Machine-learning estimates.

glassy Si0.53Mg0.33Y0.14O1.328N0.181 / ML-DFT-r2SCAN (remark: a learned potential made the glass) / formation energy per atom: -2.82 eV atom⁻¹
amorphous Ta64As36 oxynitride with 21% N / ML-DFT-r2SCAN (remark: a learned potential made the glass) / formation energy per atom: -2.18 eV atom⁻¹
amorphous S73Ti27 oxide / ML-DFT-r2SCAN (remark: a learned potential made the glass) / formation energy per atom: -2.18 eV atom⁻¹
amorphous Si65Y35 oxynitride with 28% N / ML-DFT-r2SCAN (remark: a learned potential made the glass) / formation energy per atom: -2.66 eV atom⁻¹
amorphous As29Sb31Ge5Te14Se21 / ML-r2SCAN+D3 (remark: a learned potential made the glass) / formation energy per atom: 0.00 eV atom⁻¹
amorphous Al48Si36Ti16 oxynitride with 12% N / ML-DFT-r2SCAN (remark: a learned potential made the glass) / formation energy per atom: -2.79 eV atom⁻¹
glassy 30.6Al2O3-37.3MgO-18.7Ta2O5-13.4SiO2 (mol%) / ML-DFT-r2SCAN (remark: a learned potential made the glass) / formation energy per atom: -3.02 eV atom⁻¹
glassy 77.3MgO-12.9Ta2O5-9.8Al2O3 (mol%) / ML-DFT-r2SCAN (remark: a learned potential made the glass) / formation energy per atom: -2.93 eV atom⁻¹
glassy 36Sc2O3-24Al2O3-40SiO2 (mol%) / ML-DFT-r2SCAN (remark: a learned potential made the glass) / formation energy per atom: -3.31 eV atom⁻¹
glassy 89.1SiO2-7.3TiO2-3.6Sc2O3 (mol%) / ML-DFT-r2SCAN (remark: a learned potential made the glass) / formation energy per atom: -2.98 eV atom⁻¹
glassy 75TeO2-25Ta2O5 (mol%) / ML-DFT-r2SCAN (remark: a learned potential made the glass) / formation energy per atom: -2.02 eV atom⁻¹
amorphous La48Al36Si16 oxide / ML-DFT-r2SCAN (remark: a learned potential made the glass) / formation energy per atom: -3.41 eV atom⁻¹
amorphous Si66Sr20Ta14 oxide / ML-DFT-r2SCAN (remark: a learned potential made the glass) / formation energy per atom: -3.01 eV atom⁻¹
glassy Ge21As21Si5Se53 / ML-r2SCAN+D3 (remark: a learned potential made the glass) / formation energy per atom: -0.12 eV atom⁻¹
glassy Si0.35Mg0.29Ta0.24Al0.12O1.287N0.322 / ML-DFT-r2SCAN (remark: a learned potential made the glass) / formation energy per atom: -2.54 eV atom⁻¹
amorphous Al39Si36La25 oxide / ML-DFT-r2SCAN (remark: a learned potential made the glass) / formation energy per atom: -3.23 eV atom⁻¹
glassy Al0.46Si0.36Ta0.18O1.132N0.485 / ML-DFT-r2SCAN (remark: a learned potential made the glass) / formation energy per atom: -2.37 eV atom⁻¹
glassy Sb18Ge16Si5Se61 / ML-r2SCAN+D3 (remark: a learned potential made the glass) / formation energy per atom: -0.21 eV atom⁻¹
amorphous Ge8Te92 / ML-r2SCAN+D3 (remark: a learned potential made the glass) / formation energy per atom: 0.11 eV atom⁻¹
amorphous Ge16Sb30Te54 / ML-r2SCAN+D3 (remark: a learned potential made the glass) / formation energy per atom: 0.03 eV atom⁻¹
glassy Si0.78Sc0.18Al0.04O1.305N0.39 / ML-DFT-r2SCAN (remark: a learned potential made the glass) / formation energy per atom: -2.55 eV atom⁻¹
amorphous Ga8Sb5Te87 / ML-r2SCAN+D3 (remark: a learned potential made the glass) / formation energy per atom: 0.03 eV atom⁻¹
glassy 37.7La2O3-46.2SiO2-16.2Sc2O3 (mol%) / ML-DFT-r2SCAN (remark: a learned potential made the glass) / formation energy per atom: -3.47 eV atom⁻¹
amorphous As52La32Y16 oxynitride with 16% N / ML-DFT-r2SCAN (remark: a learned potential made the glass) / formation energy per atom: -2.55 eV atom⁻¹